# Values estimated by a neural network (not calculations)

[ML-r2SCAN+rVV10] 1L WSSe (S side down) supported on V(100): unrelaxed work of separation W_sep = 3.45 J/m^2
[ML-r2SCAN+rVV10] 1L MoSSe (Se side down) supported on Nb2CS2: unrelaxed work of separation W_sep = 0.36 J/m^2
[ML-r2SCAN+rVV10] 1L HfS2 supported on Tl(10-10): unrelaxed work of separation W_sep = 0.50 J/m^2
[ML-r2SCAN+rVV10] 1L HfS2 supported on Co(0001): unrelaxed work of separation W_sep = 1.17 J/m^2
[ML-r2SCAN+rVV10] monolayer WSSe (Se side down) on NiSi2(111): unrelaxed work of separation W_sep = 0.36 J/m^2
[ML-r2SCAN+rVV10] 1L WSi2N4 supported on NbS2: unrelaxed work of separation W_sep = 0.33 J/m^2
[ML-r2SCAN+rVV10] 1L antimonene supported on NiSi2(111): unrelaxed work of separation W_sep = 0.79 J/m^2
[ML-r2SCAN+rVV10] 1L phosphorene supported on TiSe2: unrelaxed work of separation W_sep = 0.29 J/m^2
[ML-r2SCAN+rVV10] 1L GaSe supported on As(0001): unrelaxed work of separation W_sep = 0.24 J/m^2
[ML-r2SCAN+rVV10] 1L MoTe2 supported on PdBi2: unrelaxed work of separation W_sep = 0.35 J/m^2
[ML-r2SCAN+rVV10] 1L MoSe2 supported on Pt(100): unrelaxed work of separation W_sep = 1.43 J/m^2
[ML-r2SCAN+rVV10] 1L BiOCl supported on Co(10-10): unrelaxed work of separation W_sep = 0.54 J/m^2